Machine-learning estimates, not calculations

ML-r2SCAN+rVV10 run on cubic Ca (110) on top of Cu3Au-type HfIr₃ (111) finished: separation work = 2.6 J/m2
ML-r2SCAN+rVV10 run on B32 LiGa (100) on top of tetragonal Sr₂Nb₅O₉ (001) finished: separation work = 1.6 J/m2
ML-r2SCAN+rVV10 run on Ibam Ti6Ge5(110) on P63/mmc Re(10-10) finished: separation work = 4.6 J/m2
ML-r2SCAN+rVV10 run on Fd-3m HfW2(110) on Fd-3m Ca2Ta2O7(110) (remark: this method failed a lab check: work of separation) finished: separation work = 1.9 J/m2
ML-r2SCAN+rVV10 run on L12 Ni₃Si (111) on top of hexagonal AuSn (10-10) finished: separation work = 2.1 J/m2
ML-r2SCAN+rVV10 run on high-temperature BaGeO₃ (001) on top of trigonal BaSb₂O₆ (11-20) finished: separation work = 1 J/m2
ML-r2SCAN+rVV10 run on tetragonal MnAl (201) on top of rhombohedral MgTiO₃ (01-12) (remark: this method failed a lab check: work of separation) finished: separation work = 1.4 J/m2
ML-r2SCAN+rVV10 run on orthorhombic SrSn (010) on top of hexagonal PbI₂ (0001) [4H polytype] (remark: this method failed a lab check: work of separation) finished: separation work = 0.4 J/m2
ML-r2SCAN+rVV10 run on TiSi₂ (001) (Cmcm) on top of tetragonal Sr₂ZnN₂ (110) (remark: this method failed a lab check: work of separation) finished: separation work = 1.5 J/m2
ML-r2SCAN+rVV10 run on rhombohedral CdCN₂ (11-20) on top of antifluorite K₂Te (110) finished: separation work = 0.8 J/m2
ML-r2SCAN+rVV10 run on bct In (110) on top of tetragonal Ir₃Si (001) finished: separation work = 3.3 J/m2
ML-r2SCAN+rVV10 run on cubic LuRh₂ (100) on top of B2 ThTe (100) finished: separation work = 4.6 J/m2
ML-r2SCAN+rVV10 run on orthorhombic Nb₂B₃ (010) on top of cubic PbTe (110) (remark: this method failed a lab check: work of separation) finished: separation work = 1.8 J/m2
ML-r2SCAN+rVV10 run on cubic LaPb₃ (110) on top of full-Heusler Co₂FeAl (110) finished: separation work = 2.2 J/m2
ML-r2SCAN+rVV10 run on orthorhombic BiTi₈O₇ (010) on top of orthorhombic antiperovskite Ba₃GeO (010) (remark: this method failed a lab check: work of separation) finished: separation work = 1.1 J/m2
ML-r2SCAN+rVV10 run on orthorhombic CaTi₂O₄ (021) on top of tetragonal MnGa (001) finished: separation work = 2.9 J/m2
ML-r2SCAN+rVV10 run on orthorhombic Ru₅Si₃ (010) on top of orthorhombic Ti₆Ge₅ (010) finished: separation work = 4.3 J/m2
ML-r2SCAN+rVV10 run on Pnnm NiSb2(010) on Pm-3m MgAu(110) finished: separation work = 1.3 J/m2
ML-r2SCAN+rVV10 run on P-43n Ag3PO4(100) on I41/amd TiO2(112) finished: separation work = 0.9 J/m2
ML-r2SCAN+rVV10 run on cubic YIr₂ (110) on top of cubic GaP (110) (remark: this method failed a lab check: work of separation) finished: separation work = 3 J/m2
ML-r2SCAN+rVV10 run on SiO₂ (101) (P4₁2₁2) on top of hexagonal Na₃P (10-10) finished: separation work = 2.5 J/m2
ML-r2SCAN+rVV10 run on orthorhombic Si₂CN₄ (100) on top of B1 CdO (100) finished: separation work = 1.9 J/m2
ML-r2SCAN+rVV10 run on hexagonal Tm (10-11) on top of anti-ThCr2Si2-type Gd₂BiO₂ (101) finished: separation work = 2.5 J/m2
ML-r2SCAN+rVV10 run on I4/mcm Mo2B(101) on Cmcm TiSi2(021) finished: separation work = 4.4 J/m2